These calculated values have been blurred a little, so none is exact

At the approximate HSE06 level, Li interstitial migration in ordered zinc-blende GeSi (singly positive) shows a barrier to long-range migration in three dimensions of 0.43 eV.
According to approximate HSE06, Ru interstitial migration in tetragonal tin(II) oxide (singly positive, unpaired electrons: 1) (remark: The search reached its limit of time before it had tried every likely hop, so a lower path is likelier than usual) has a barrier to migration along the (0 0 1) plane of 0.62 eV.
According to approximate r2SCAN, Co interstitial migration in rutile tin(IV) oxide (triply positive) (remark: At the highest saddle the closed shell isn't the lowest electronic state; If the spin changes on the way, to 2 unpaired electrons, the barrier in r2SCAN could be as low as 1.11 eV; If the spin changes on the way, to 2 unpaired electrons, the barrier in HSE06 could be as low as 0.92 eV; If the spin changes on the way, to 4 unpaired electrons, the barrier in r2SCAN in the smaller cell could be as low as 1.18 eV) has a migration barrier along [0 0 1] of 2.86 eV.
According to approximate HSE06, Ga interstitial migration in zircon-type ZrSiO₄ (triply positive) has a migration barrier along [0 0 1] of 0.09 eV.
At the approximate r2SCAN level, Pd migration by the interstitial mechanism in WS2 (space group P63/mmc) (bulk 2H, charge 0) shows a barrier to migration along the (0 0 1) plane of 0.24 eV.
According to approximate r2SCAN, Pd interstitial migration in zircon-type hafnium(IV) silicate (doubly positive) has a migration barrier along [0 0 1] of 0.92 eV.
At the approximate HSE06 level, La interstitial migration in zinc-blende aluminium arsenide (triply positive) (remark: In r2SCAN a form with the displaced host atom further from the guest, or the host further rearranged, lies up to 0.2 eV below the lowest compact form) shows a barrier to long-range migration in three dimensions of 0.05 eV.
At the approximate HSE06 level, Cl interstitial migration in rhombohedral lanthanum aluminium oxide (singly positive) shows a barrier to long-range migration in three dimensions of 2.3 eV.
According to approximate r2SCAN, Pt migration by the vacancy mechanism in Ag (space group Fm-3m) (fcc, on Ag's site, paired with a vacancy of Ag) has a barrier to long-range migration in three dimensions of 0.77 eV.
At the approximate r2SCAN level, Fe migration by the interstitial mechanism in Ga2O3 (space group C2/m) (β-phase, charge +2, unpaired electrons: 4) shows a migration barrier along [0 1 0] of 0.39 eV.
At the approximate r2SCAN level, C interstitial migration in zinc-blende boron nitride (net charge 0) shows a barrier to long-range migration in three dimensions of 2.02 eV.
According to approximate HSE06, Mo migration by the interstitial mechanism in HfO2 (space group Pca21) (polar orthorhombic, charge +2) (remark: If the spin changes on the way, to 2 unpaired electrons, the barrier in r2SCAN could be as low as 2.79 eV; If the spin changes on the way, to 2 unpaired electrons, the barrier in HSE06 could be as low as 2.98 eV) has a migration barrier along [1 0 0] of 3.94 eV.
According to approximate r2SCAN, Sn interstitial migration in 3C-carborundum (doubly positive) (remark: The final single points moved r2SCAN's barrier by +0.29 eV, so it depends on the k-points, or on which electronic state a run finds; In r2SCAN another form that isn't compact lies up to 0.3 eV below the one that the barrier counts from; At the lowest form or the saddle a carrier is only weakly bound, and spreads over much of the supercell; At the highest saddle the closed shell isn't the lowest electronic state) has a barrier to long-range migration in three dimensions of 4.01 eV.
At the approximate HSE06 level, Ni interstitial migration in wurtzite beryllium monoxide (doubly positive, unpaired electrons: 2) shows a barrier to migration along the (0 0 1) plane of 1.21 eV.
According to approximate r2SCAN, the Ti–vacancy pair moving on the Cu sublattice in fcc copper has a barrier to long-range migration in three dimensions of 0.5 eV.
At the approximate r2SCAN level, Be migration by the interstitial mechanism in Sc2O3 (space group Ia-3) (bixbyite, charge +2) shows a barrier to long-range migration in three dimensions of 1.66 eV.
According to approximate r2SCAN, Co interstitial migration in zinc-blende ZnS (doubly positive, unpaired electrons: 3) has a barrier to long-range migration in three dimensions of 0.48 eV.
According to approximate r2SCAN, N migration by the interstitial mechanism in Ti (space group P63/mmc) (hcp) has a barrier to long-range migration in three dimensions of 2.43 eV.
At the approximate r2SCAN level, Hf migration by the interstitial mechanism in InGaAs2 (space group P-4m2) (ordered zinc-blende, charge +2) shows a barrier to migration along the (0 0 1) plane of 1 eV.
According to approximate r2SCAN, Na interstitial migration in zinc-blende ZnSe (singly positive) has a barrier to long-range migration in three dimensions of 1.03 eV.
At the approximate HSE06 level, Ar interstitial migration in garnet Y₃Al₅O₁₂ (net charge 0) (remark: In r2SCAN a form with the displaced host atom further from the guest, or the host further rearranged, lies up to 0.5 eV below the lowest compact form) shows a barrier to long-range migration in three dimensions of 0.74 eV.
At the approximate r2SCAN level, Mg interstitial migration in zinc-blende ZnTe (doubly positive) shows a barrier to long-range migration in three dimensions of 0.41 eV.
At the approximate r2SCAN level, B migration by the vacancy mechanism in GaN (space group P63mc) (wurtzite, on Ga's site, paired with a vacancy of Ga, charge -3) shows a barrier to long-range migration in three dimensions of 2.47 eV.
According to approximate HSE06, the Y–vacancy pair moving on the Ti sublattice in anatase titanium(IV) oxide (net charge -5) (remark: The guest and the vacancy have formal charges of one sign, so they may repel, and be kept together only by the definition) has a migration barrier along [0 1 0] of 2.6 eV.
According to approximate r2SCAN, S interstitial migration in bulk 2H-tungsten(IV) selenide (net charge 0) has a barrier to migration along the (0 0 1) plane of 0.56 eV.
At the approximate HSE06 level, He interstitial migration in bixbyite yttrium sesquioxide (net charge 0) shows a barrier to long-range migration in three dimensions of 0.04 eV.
According to approximate r2SCAN, the Ti–vacancy pair moving on the Ta sublattice in rock-salt tantalum(IV) carbide (remark: The lowest form has the vacancy as far from the guest as the definition allows, so they may repel, and be kept together only by the definition) has a barrier to long-range migration in three dimensions of 5.17 eV.
According to approximate r2SCAN, Mo interstitial migration in rhombohedral lithium metatantalate (doubly positive, unpaired electrons: 2) has a barrier to long-range migration in three dimensions of 2.83 eV.
At the approximate r2SCAN level, Zr migration by the interstitial mechanism in ZnO (space group P63mc) (wurtzite, charge +4) (remark: In r2SCAN another form that isn't compact lies up to 0.4 eV below the one that the barrier counts from) shows a barrier to migration along the (0 0 1) plane of 1.66 eV.
At the approximate r2SCAN level, H interstitial migration in α-quartz silicon(IV) oxide (singly positive) shows a migration barrier along [0 0 1] of 0.08 eV.
According to approximate r2SCAN, the Fe–vacancy pair moving on the Al sublattice in θ-aluminum(III) oxide (triply negative, unpaired electrons: 5) has a migration barrier along [0 1 0] of 2.98 eV.
According to approximate r2SCAN, the Si–vacancy pair moving on the Ni sublattice in fcc nickel has a barrier to long-range migration in three dimensions of 0.85 eV.